Estimated by a model fitted to DFT

Q: What does estimated r2SCAN+rVV10 give for P6/mmm LaZn5(10-10) on P63/mmc PtSb(10-10)?
A: The work per unit area to separate the interface into two free surfaces is 2.54 J m⁻².

Q: What does estimated r2SCAN+rVV10 give for cubic ZrO2(111) covered by cubic VIr3(111) (remark: this method failed a lab check: work of separation)?
A: The work per unit area to separate the interface into two free surfaces is 1.64 J m⁻².

Q: What does estimated r2SCAN+rVV10 give for cubic SmRh(110) covered by orthorhombic Pd2B(101)?
A: The work per unit area to separate the interface into two free surfaces is 2.95 J m⁻².

Task: estimate the estimated r2SCAN+rVV10 result for tetragonal AgLaOS(001) covered by rhombohedral MoS2(0001).
Answer: work per unit area to separate the interface into two free surfaces 0.7 J m⁻²

Task: estimate the estimated r2SCAN+rVV10 result for cubic NiSi2(111) covered by hexagonal Hf2S(10-12).
Answer: work per unit area to separate the interface into two free surfaces 3.29 J m⁻²

Q: What does estimated r2SCAN+rVV10 give for rhombohedral MgPSe3(0001) covered by cubic PbTe(100)?
A: The work per unit area to separate the interface into two free surfaces is 0.28 J m⁻².

Q: What does estimated r2SCAN+rVV10 give for Fdd2 Y3Ge5(011) on Pnnm RuAs2(010) (remark: this method failed a lab check: work of separation)?
A: The work per unit area to separate the interface into two free surfaces is 1.87 J m⁻².

Q: What does estimated r2SCAN+rVV10 give for tetragonal PrOCl(001) covered by cubic SiGe(110)?
A: The work per unit area to separate the interface into two free surfaces is 0.31 J m⁻².

Q: What does estimated r2SCAN+rVV10 give for trigonal Nd2O2S(0001) covered by tetragonal In(101) (remark: this method failed a lab check: work of separation)?
A: The work per unit area to separate the interface into two free surfaces is 0.61 J m⁻².

Task: estimate the estimated r2SCAN+rVV10 result for cubic Sc3InN(100) covered by tetragonal V3B2(110).
Answer: work per unit area to separate the interface into two free surfaces 3.34 J m⁻²

Q: What does estimated r2SCAN+rVV10 give for Pm-3m YAg(110) on Pm-3m NiAl(110)?
A: The work per unit area to separate the interface into two free surfaces is 2.6 J m⁻².

Task: estimate the estimated r2SCAN+rVV10 result for I41md TaAs(001) on P-6m2 NbN(10-10).
Answer: work per unit area to separate the interface into two free surfaces 3.39 J m⁻²

Q: What does estimated r2SCAN+rVV10 give for cubic CuI(110) covered by rhombohedral RbNdSe2(10-14)?
A: The work per unit area to separate the interface into two free surfaces is 0.4 J m⁻².

Task: estimate the estimated r2SCAN+rVV10 result for cubic Nb3Au(100) covered by cubic ThSe(100).
Answer: work per unit area to separate the interface into two free surfaces 2.27 J m⁻²

Task: estimate the estimated r2SCAN+rVV10 result for monoclinic NbTe2(20-1) covered by tetragonal Pt2Si(101).
Answer: work per unit area to separate the interface into two free surfaces 1 J m⁻²

Task: estimate the estimated r2SCAN+rVV10 result for cubic CaSe(100) covered by hexagonal Zr(0001) (remark: this method failed a lab check: work of separation).
Answer: work per unit area to separate the interface into two free surfaces 1.15 J m⁻²

Q: What does estimated r2SCAN+rVV10 give for P6/mmm MgB2(10-11) on R-3m CuAlO2(11-20) (remark: this method failed a lab check: work of separation)?
A: The work per unit area to separate the interface into two free surfaces is 1.26 J m⁻².

Task: estimate the estimated r2SCAN+rVV10 result for cubic CdS(100) covered by cubic ZrN(100) (remark: this method failed a lab check: work of separation).
Answer: work per unit area to separate the interface into two free surfaces 1.03 J m⁻²

Task: estimate the estimated r2SCAN+rVV10 result for hexagonal CdS(11-20) covered by tetragonal CuBSe2(103).
Answer: work per unit area to separate the interface into two free surfaces 0.68 J m⁻²

Q: What does estimated r2SCAN+rVV10 give for cubic NaCl(100) covered by tetragonal PrOI(001)?
A: The work per unit area to separate the interface into two free surfaces is 0.23 J m⁻².

Task: estimate the estimated r2SCAN+rVV10 result for tetragonal WSi2(101) covered by hexagonal Zr5Al3C(10-10).
Answer: work per unit area to separate the interface into two free surfaces 3.3 J m⁻²

Task: estimate the estimated r2SCAN+rVV10 result for cubic NdMg2(111) covered by hexagonal SrPd5(0001).
Answer: work per unit area to separate the interface into two free surfaces 3.82 J m⁻²

Task: estimate the estimated r2SCAN+rVV10 result for Cmcm BaZnOS(110) on Pmmm KAuO2(001).
Answer: work per unit area to separate the interface into two free surfaces 0.49 J m⁻²

Q: What does estimated r2SCAN+rVV10 give for orthorhombic Cu3Sn(100) covered by cubic LiZn(111)?
A: The work per unit area to separate the interface into two free surfaces is 1.57 J m⁻².